Task: estimate the ML-r²SCAN+rVV10 result for the (0 1 0) orthorhombic Ag<sub>2</sub>HgSiSe<sub>2</sub>S<sub>2</sub> surface (Fmm2) (from the bulk band edges).
Answer: ionization potential (IP) 5.8 eV

Task: estimate the ML-r²SCANh result for Hf3TiO8 (P1) (remark: without LO-TO splitting).
Answer: highest optical phonon frequency at Γ 798 cm^-1

Task: estimate the ML-r²SCAN+U result for trigonal SrCuGeMo<sub>2</sub>O<sub>10</sub> (P-3).
Answer: effective mass of a hole (m*<sub>h</sub>) 11 mₑ

Task: estimate the ML-DFT (r2SCAN) result for Pt3Ru on amorphous SiO2 (remark: a learned potential made the glass; this method failed a lab check).
Answer: effective work function 5.0 eV

Task: estimate the ML-r²SCAN+rVV10 result for Pm-3m LaCd (100) grown on P4/nmm molybdenum trioxide (001) (remark: this method failed a lab check).
Answer: work of separation per unit area 4.6 J/m2

Q: What does an ML model of an optimally tuned hybrid with spin-orbit coupling give for Zn3CdO4 (P-1)?
A: The estimated E<sub>g</sub> is 2.5 eV.

Q: What does an ML model of a dielectric-dependent hybrid+SOC give for the yttrium scandate–sodium niobate heterointerface, coherently strained to (001)-oriented Ba<sub>0.5</sub>Pb<sub>0.5</sub>TiO<sub>3</sub> (remark: this method failed a lab check)?
A: The E<sub>c</sub>(NaNbO<sub>3</sub>) - E<sub>c</sub>(YScO<sub>3</sub>) is -3.4 eV.

Q: What does ML-DFT (PBEsol) give for cubic TiIr<sub>3</sub>B (Pm-3m)?
A: The bulk resistivity at room temperature is 34 μΩ-cm.

Task: estimate the ML-r²SCAN+rVV10 result for the (201) surface of CsLu2CuS4 (P-4m2).
Answer: ionization potential (IP) 4.1 eV

Q: What does ML-DFT (r2SCAN) give for WMn5Pt6 (Cmmm)?
A: The intraband plasma frequency is 3.1 eV.

Q: What does ML-DFT (r2SCAN) give for amorphous MoCu (atomic ratio Mo:Cu = 79:21) (remark: a learned potential made the glass)?
A: The density ρ is 9.8 g/cc.

Q: What does ML-r²SCAN+rVV10 give for the Nb-terminated niobium diboride (0001) (aluminium diboride structure)/molybdenum (110) interface (remark: this method failed a lab check)?
A: The interface separation energy is 5.6 J/m2.